Machine-learning estimates, not calculations

β-Si3N4, Ga on the N sublattice as a nearest neighbour of O occupying one N site; surrogate HSE06 (remark: shallow levels aren't counted); transition level above valence band (+2/+1): 1.16 eV
Si, complex of vanadium at an interstitial site and substitutional Se; surrogate HSE06 (remark: shallow levels aren't counted); ε(+/2+) − E_v: 0.12 eV